Rough figures, taken from calculations and perturbed at random

Task: estimate the approximate HSE06 result for the F_O-Li_Zn pair in InGaZnO4 [P2/m] (an ordered alloy).
Answer: pair binding energy at total charge +2 0.12 eV

Task: estimate the approximate HSE06 result for the 1NN complex of a single F atom replacing O with Li occupying one Be site in bromellite (BeO).
Answer: binding energy for all-neutral constituents 8.92 eV

Q: What does approximate r2SCAN give for Si migration by the interstitial mechanism in GaAs [F-43m] (zinc-blende, charge +2)?
A: The migration barrier (in all three dimensions) is 0.49 eV.

Q: What does approximate HSE06 give for the nearest-neighbour configuration of Cu at an interstitial site and substitutional C on the O site in monoclinic HfO2 [P21/c] (remark: a level of C_O–Cu_i may be missing)?
A: The neutral complex dissociation energy is 3.87 eV.

Q: What does approximate HSE06 give for the Mg_Si-Sc_Si complex in 4H-SiC?
A: The binding energy of the +1 complex is 0.08 eV.

Q: What does approximate HSE06 give for Be occupying one Ga site with a vacant Ga site as its nearest neighbour in wurtzite GaN (remark: Be_Ga–v_Ga(0) can rearrange into a lower defect; Be_Ga–v_Ga can rearrange into a lower defect)?
A: The 0/-1 charge-state transition energy above the VBM is 0.86 eV.

Task: estimate the approximate HSE06 result for the N-on-O substitution and the V_O defect side by side in wurtzite ZnO.
Answer: binding energy (positive if they attract) (N_O(0) + v_O(+2) → N_O–v_O(+2)) 0.57 eV

Q: What does approximate HSE06 give for one Au atom in place of a host Si atom adjacent to the In_Si substitutional defect in diamond cubic Si [Fd-3m]?
A: The complex binding energy with E_F at the valence band's top is 1.53 eV.

Q: What does approximate HSE06 give for the Zn monovacancy directly beside Cl substituting for Te in zinc-blende ZnTe?
A: The binding energy of the -1 complex is 1.38 eV.

Q: What does approximate HSE06 give for a nearest-neighbor pair of a H interstitial and N substituting for S in bulk 2H-MoS2?
A: The E_B (neutral) is 3.08 eV.

Task: estimate the approximate HSE06 result for the nearest-neighbour configuration of the H interstitial and a vacancy left by a missing N atom in h-BN [P63/mmc].
Answer: binding energy of the 0 complex 3.67 eV

Task: estimate the approximate r2SCAN result for O migration by the vacancy mechanism in YF3 [Pnma] (orthorhombic, on F's site, paired with a vacancy of F, charge 0).
Answer: migration barrier (in all three dimensions) 0.01 eV

Q: What does approximate HSE06 give for a single S atom replacing C as a nearest neighbour of As on the C sublattice in cubic diamond (C) (remark: As_C–S_C(0) has rearranged away from the named sites; the host may rearrange around As_C–S_C(0); As_C–S_C(-1) has rearranged away from the named sites; the host may rearrange around As_C–S_C(-1))?
A: The 0/-1 level below the conduction band minimum is 2.21 eV.

Q: What does approximate HSE06 give for Zn in place of one Sn atom in rutile SnO2 [P42/mnm] (remark: the host may rearrange around Zn_Sn(+2))?
A: The +2/+1 level, VBM-referenced is 0.44 eV.

Q: What does approximate HSE06 give for the H interstitial as a nearest neighbour of S substituting for O in α-quartz SiO2 [P3221]?
A: The binding energy for all-neutral constituents is 0.37 eV.

Task: estimate the approximate HSE06 result for the B_Si-P_Si complex in β-Si3N4.
Answer: pair binding energy for a Fermi level at the valence band's top 0.02 eV

Q: What does approximate HSE06 give for Cl on Se's site next to Mo on W's site in 2H-WSe2?
A: The ε(+1/0) − E_V is 0.98 eV.

Q: What does approximate HSE06 give for Al substituting for Si paired with F substituting for O in ZrSiO4 [I41/amd] (remark: the host may rearrange around F_O(-1))?
A: The binding energy (positive if they attract) (Fermi level at the host's own trapped electron's level) is -0.83 eV.

Q: What does approximate HSE06 give for Si at a site normally held by Y next to Si on the Y sublattice in cubic Y2O3?
A: The +3/+2 level relative to the VBM is 0.47 eV.

Task: estimate the approximate HSE06 result for Sr on Zr's site next to interstitial F in monoclinic ZrO2 [P21/c] (remark: Sr_Zr–F_i(0) can rearrange into a lower defect; the host may rearrange around Sr_Zr–F_i(0); Sr_Zr–F_i(-1) can rearrange into a lower defect; the host may rearrange around Sr_Zr–F_i(-1); Sr_Zr–F_i can rearrange into a lower defect).
Answer: transition level above valence band (0/-1) 0.88 eV

Q: What does approximate r2SCAN give for B hopping via vacancies in Sc2O3 [Ia-3] (bixbyite, on Sc's site, paired with a vacancy of Sc, charge -3)?
A: The diffusion barrier (in all three dimensions) is 2.33 eV.

Task: estimate the approximate HSE06 result for C on O's site next to interstitial H in bixbyite In2O3 [Ia-3] (remark: the host may rearrange around C_O–H_i(+5); C_O–H_i(+5) may not be converged; the host may rearrange around C_O–H_i(+3)).
Answer: ε(+5/+3) referenced to the valence band edge 2.03 eV

Q: What does approximate HSE06 give for the P_Ge-P_Ge complex in zinc-blende SiGe [F-43m] (an ordered alloy) (remark: P_Ge–P_Ge can rearrange into a lower defect)?
A: The transition level above valence band (+2/+1) is 0.62 eV.

Task: estimate the approximate HSE06 result for the Sc_Hf-W_Hf pair in Hf0.5Zr0.5O2 in hafnia's polar orthorhombic form, with Hf and Zr in alternate (001) planes.
Answer: pair binding energy for a Fermi level at mid-gap 0.69 eV

Task: estimate the approximate HSE06 result for the C_Al substitutional defect and the Y-on-Al substitution side by side in corundum (Al2O3).
Answer: charge-neutral pair binding energy 0.66 eV

Task: estimate the approximate HSE06 result for a complex of a Na atom occupying a Cd site and a Na_Cd substitution in zinc-blende CdTe [F-43m] (remark: a lower state of Na_Cd–Na_Cd(0) may be missing).
Answer: ε(0/-2) referenced to the valence band edge 0.11 eV

Task: estimate the approximate HSE06 result for the nearest-neighbour configuration of substitutional C on the O site and Ti occupying one Ga site in β-Ga2O3 (remark: the host may rearrange around C_O(+2)).
Answer: fixed-charge binding energy (q = +3) -0.78 eV

Q: What does approximate HSE06 give for a vacancy on the Al sublattice and the F-on-O substitution on neighbouring sites in rhombohedral LaAlO3?
A: The binding energy (positive if they attract) (F_O(+1) + v_Al(-3) → F_O–v_Al(-2)) is 1.52 eV.

Q: What does approximate HSE06 give for the 1NN complex of Y substituting for La with one Y atom in place of a host La atom in hexagonal La2O3?
A: The E(+1/0) − E_VBM is 0.77 eV.

Task: estimate the approximate HSE06 result for the F vacancy beside Na substituting for Ca in fluorite CaF2.
Answer: energy gain upon Na_Ca(-1) + v_F(-1) → Na_Ca–v_F(-2) -0.9 eV

Task: estimate the approximate r2SCAN result for Si on interstitial sites [+2] in zinc-blende AlAs (remark: At the highest saddle the closed shell isn't the lowest electronic state).
Answer: migration barrier (in all three dimensions) 1.33 eV

Task: estimate the approximate r2SCAN result for vacancy-assisted In on Ge sites (with V_Ge) [-1] in germanium (remark: At the lowest form or the saddle a carrier is only weakly bound, and spreads over much of the supercell).
Answer: activation energy for migration (in all three dimensions) 1.67 eV